Task: estimate the ML-r2SCAN result for LiYS$_{2}$ in P$\bar{3}$m1, trigonal (at T = 300 K).
Answer: lattice heat diffusivity 1.84 mm²/s

Q: What does ML-r2SCAN give for Mg2SnPbN4 in Pmn21 (at 300 K)?
A: The lattice heat diffusivity is 16.8 mm²/s.

Task: estimate the ML-r2SCAN result for EuTa$_{2}$O$_{6}$ in C2/m, monoclinic (at T = 300 K).
Answer: lattice heat diffusivity 2.27 mm²/s

Q: What does ML-r2SCAN+U give for NiS$_{6}$O$_{13}$ in R$\bar{3}$, rhombohedral (at T = 300 K)?
A: The lattice heat diffusivity is 0.56 mm²/s.

Task: estimate the ML-r2SCAN result for Mg$_{2}$GaVO$_{6}$ in P2$_{1}$/c, monoclinic (at T = 300 K).
Answer: lattice heat diffusivity 1.00 mm²/s

Task: estimate the ML-r2SCAN result for Y3Sc4BiIr8O24 in Ccce (at 300 K).
Answer: lattice heat diffusivity 2.01 mm²/s

Task: estimate the ML-r2SCAN result for Ho$_{2}$O$_{2}$S in P$\bar{3}$m1, trigonal (at T = 300 K).
Answer: lattice heat diffusivity 7.4 mm²/s

Q: What does ML-r2SCAN give for Cd3In2S6 in R3 (at 300 K)?
A: The lattice heat diffusivity is 2.13 mm²/s.

Q: What does ML-r2SCAN give for SrB$_{4}$Se$_{7}$ in Pmn2$_{1}$, orthorhombic (at T = 300 K)?
A: The lattice heat diffusivity is 1.25 mm²/s.

Task: estimate the ML-r2SCAN+U result for Mg$_{4}$Mn$_{9}$O$_{13}$ in R3m, rhombohedral (at T = 300 K).
Answer: lattice heat diffusivity 2.81 mm²/s

Task: estimate the ML-r2SCAN result for KSbP2Se6 in P1 (at 300 K).
Answer: lattice heat diffusivity 0.336 mm²/s

Q: What does ML-r2SCAN+U give for orthorhombic DyCu2NiO5 in No. 62 (at 300 kelvin)?
A: The lattice heat diffusivity is 1.73 mm²/s.

Q: What does ML-r2SCAN+rVV10 give for MnPt$_{3}$S$_{8}$ in R$\bar{3}$m, rhombohedral (at T = 300 K)?
A: The lattice heat diffusivity is 22.7 mm²/s.

Q: What does ML-r2SCAN give for TiAsO$_{4}$ in Cm, monoclinic (at T = 300 K)?
A: The lattice heat diffusivity is 2.48 mm²/s.

Task: estimate the ML-r2SCAN result for PaInZrO$_{6}$ in P$\bar{3}$1c, trigonal (at T = 300 K).
Answer: lattice heat diffusivity 2.58 mm²/s

Task: estimate the ML-r2SCAN+rVV10 result for Pd$_{2}$TcO$_{6}$ in P$\bar{1}$, triclinic (at T = 300 K).
Answer: lattice heat diffusivity 6.3 mm²/s

Task: estimate the ML-r2SCAN+U result for Be$_{2}$Ni$_{3}$O$_{8}$ in C2/m, monoclinic (at T = 300 K).
Answer: lattice heat diffusivity 17.1 mm²/s

Task: estimate the ML-r2SCAN+U result for La$_{2}$CoGeO$_{6}$ in P$\bar{1}$, triclinic (at T = 300 K).
Answer: lattice heat diffusivity 1.32 mm²/s

Q: What does ML-r2SCAN+U give for VCo$_{14}$Se$_{7}$O$_{22}$F$_{16}$ in P$\bar{1}$, triclinic (at T = 300 K)?
A: The lattice heat diffusivity is 0.96 mm²/s.

Task: estimate the ML-r2SCAN result for Zn$_{6}$In$_{2}$SeS$_{8}$ in P$\bar{1}$, triclinic (at T = 300 K).
Answer: lattice heat diffusivity 5.6 mm²/s

Q: What does ML-r2SCAN give for KSi in I4$_{1}$/acd, tetragonal (at T = 300 K)?
A: The lattice heat diffusivity is 0.48 mm²/s.

Q: What does ML-r2SCAN give for SrAgScO$_{3}$ in P2$_{1}$/m, monoclinic (at T = 300 K)?
A: The lattice heat diffusivity is 1.97 mm²/s.

Q: What does ML-r2SCAN+U give for AcLuCuO$_{4}$ in P1, triclinic (at T = 300 K)?
A: The lattice heat diffusivity is 1.30 mm²/s.

Task: estimate the ML-r2SCAN result for PbGaPO6 in P-31c (at 300 K).
Answer: lattice heat diffusivity 3.44 mm²/s

Task: estimate the ML-r2SCAN result for Dy2W3O12 in C2/c (at 300 K).
Answer: lattice heat diffusivity 0.82 mm²/s

Task: estimate the ML-r2SCAN+U result for MnFeP$_{2}$O$_{7}$ in C2, monoclinic (at T = 300 K).
Answer: lattice heat diffusivity 0.72 mm²/s

Q: What does ML-r2SCAN give for Ac$_{2}$TiO$_{5}$ in P4/mbm, tetragonal (at T = 300 K)?
A: The lattice heat diffusivity is 1.39 mm²/s.

Task: estimate the ML-r2SCAN result for Mg$_{4}$Al$_{6}$O$_{12}$Se in I$\bar{4}$3m, cubic (at T = 300 K).
Answer: lattice heat diffusivity 6.9 mm²/s

Q: What does ML-r2SCAN give for NaNdP4N8 in Pnma (at 300 K)?
A: The lattice heat diffusivity is 3.44 mm²/s.

Q: What does ML-r2SCAN+rVV10 give for tetragonal LiCuZnSnTe4 in I-4 (at 300 kelvin)?
A: The lattice heat diffusivity is 4.4 mm²/s.

Task: estimate the ML-r2SCAN result for ordered CaMg$_{2}$Se$_{1.5}$S$_{1.5}$ in P4/mmm, tetragonal (at T = 300 K).
Answer: lattice heat diffusivity 2.55 mm²/s

Task: estimate the ML-r2SCAN+U result for BWO$_{4}$ in Cmmm, orthorhombic (at T = 300 K).
Answer: lattice heat diffusivity 10.5 mm²/s